Surrogate-model predictions

Q: What does ML-r2SCAN+rVV10 give for MnF2(110) (P4_2/mnm) covered by NbP(001) (I4_1md) (remark: this method failed a lab check: work of separation)?
A: The W_sep is 2 J/m².

Q: What does ML-r2SCAN+rVV10 give for Fe3C(010) (Pnma) covered by LaZn(110) (Pm-3m)?
A: The W_sep is 2.8 J/m².

Task: estimate the ML-r2SCAN+rVV10 result for BaAg5(10-10) (P6/mmm) covered by Cu(100) (Fm-3m).
Answer: W_sep 2.4 J/m²

Task: estimate the ML-r2SCAN+rVV10 result for NbGa3(001) (I4/mmm) covered by Ta2C(0001) (P-3m1).
Answer: W_sep 4.8 J/m²

Q: What does ML-r2SCAN+rVV10 give for Pm-3m SmRh(110) on Pn-3m SiC2N4(110) (remark: this method failed a lab check: work of separation)?
A: The W_sep is 1.2 J/m².

Q: What does ML-r2SCAN+rVV10 give for Ba2ZrO4(001) (I4/mmm) covered by WN(0001) (P-6m2) (remark: this method failed a lab check: work of separation)?
A: The W_sep is 1.3 J/m².

Task: estimate the ML-r2SCAN+rVV10 result for AlNbO4(20-1) (C2/m) covered by VIr3(110) (Pm-3m) (remark: this method failed a lab check: work of separation).
Answer: W_sep 1.1 J/m²

Task: estimate the ML-r2SCAN+rVV10 result for Pm-3m RuAl(100) on F-43m AlSb(111)B (remark: this method failed a lab check: work of separation).
Answer: W_sep 4.5 J/m²